Approximate values from a learned model for possibly hypothetical materials.

- a-Ba0.54Al0.38Hf0.08O1.27: ML-r²SCAN+rVV10 (remark: a learned potential made the glass) formation energy E_f -3.23 eV atom⁻¹